# Surrogate-model predictions for possibly hypothetical materials (not calculations)

Sr2Ti3Al4Ge5 in P42/n, (110) surface
functional: an ML model of the study of adsorption in HSE06+D4 (starting from r2SCAN's structures)
adsorption energy of O by HSE06+D4: -2.1 eV

V₄Rh₃Ge₂ in I-43m, neutral Rh vacancy, Rh-rich limit
functional: ML-r²SCAN
formation energy: 1.9 eV

Sc₆MgZr in P4/mmm, (212) face
functional: ML-r²SCAN
surface energy: 1.3 J/m2

SrBi6O4(PO4)4 in P-1
functional: ML-HSE06
formation energy: -2.0 eV/atom

Cd3ZnP8 in P21
functional: ML-r2SCANh
estimated band gap: 2.0 eV

BaCu₁₀Zr₂ in Fmmm, (010) face
functional: ML-r²SCAN
surface energy: 1.1 J/m2

Ca₃CuIn₃Si₂ in P-62m
functional: ML-r²SCAN
formation energy: -0.5 eV/atom

Zn(0001)/LaScO₃(100) (orthorhombic perovskite structure) interface
functional: ML-r2SCAN+rVV10
remark: this method failed a lab check
work of separation: 0.9 J/m²

Mg₂ZnTe₃ in Fdd2
functional: ML-LDA
formation energy: -0.7 eV/atom

bilayer LiTh2O4(OH)
functional: ML-r2SCAN+rVV10
remark: this method failed a lab check
work of separation: 0.54 J/m²

copper(II) metasilicate in C2/c, V_Cu migration, ion charge: 2, path: the easiest
functional: ML-r2SCAN on a learned potential's paths
migration barrier: 1.3 eV

Ti₆Si₅ in Ibam, neutral Ti vacancy, Ti-rich limit
functional: ML-r²SCAN
formation energy: 2.6 eV

interface of In₀.₂₅Ga₀.₇₅As₀.₄₃₇₅P₀.₅₆₂₅ with Ga₀.₇₅In₀.₂₅As on GaAs(001)
functional: ML-HSE06+SOC
remark: this method failed a lab check
hole barrier from the first layer into the second: -0.3 eV

amorphous Si43Sb19Se38
functional: an ML model of a learned potential
density: 3.9 g/cm³

57.3ZrO₂–17.7Ta₂O₅–20.7BaO–4.3Al₂O₃ glass (mol%)
functional: ML-r²SCAN
remark: a learned potential made the glass
static dielectric constant: 19

film of SrO₂(001) [I4/mmm] on InGaP₂(100) [P-4m2] [zincblende (110)]
functional: ML-r2SCAN+rVV10 with HSE06 band edges
valence offset (film less substrate): -1.3 eV

film of V₃Sb on InP(110)
functional: ML-r²SCAN
interface energy: 0.6 J/m²

82ZrO₂–18TiO₂ glass (mol%)
functional: ML-r2SCAN with HSE06's shift
remark: a learned potential made the glass; this method failed a lab check
estimated Tauc gap: 4.4 eV

Nd₃PdCr₂B₁₂ in Cmmm
functional: ML-r²SCAN
formation energy: -0.6 eV/atom

Li₂ZnSiSe₄ in Pmn2₁
functional: ML-r2SCANh
static dielectric constant: 7

interface of NaSbO₃ with CaSnO₃ on NdGaO₃(001)
functional: an ML model of a dielectric-dependent hybrid+SOC
remark: this method failed a lab check
electron barrier from the first layer into the second: 1.9 eV

CrAcN₃ in Pna2₁
functional: ML-r²SCAN
electronic permittivity by r2SCAN: 10

CdZnS2 in P-4m2, C on S's site
functional: ML-HSE06
remark: further charges may be stable
transition level above valence band (0/-1): 1.3 eV

K₃TeO₄F in I4
functional: ML-r²SCAN
electron effective mass: 0.7 m_e

Ba2AuBi2 in C2/m
functional: ML-r2SCAN+rVV10
estimated band gap: 0.0 eV

crystalline ZrHf/Al₂O₃, with 2 O/nm² at the interface
functional: ML-r²SCAN
remark: a learned potential made the glass
unrelaxed work of separation: 3.4 J/m²

K₅CoO₂Se in P4/mmm
functional: ML-r2SCAN+rVV10
formation energy: -1.3 eV/atom

NbFeCuSnTe₄ in Cc, neutral Cu vacancy, Cu-rich limit
functional: ML-r²SCAN
formation energy: 0.4 eV

BaCaS2 in R-3m, (10-14) surface
functional: ML-r2SCAN+rVV10
ionization potential: 4.6 eV

Ba8In2Ga in C2/m
functional: ML-PBEsol
shear modulus: 9 GPa

Mn₃Rh in Pmm2
functional: ML-r²SCAN
bulk modulus: 117 GPa

Y₃Ir₂Zn in Pnma, (100) face
functional: ML-r²SCAN
work function: 3.1 eV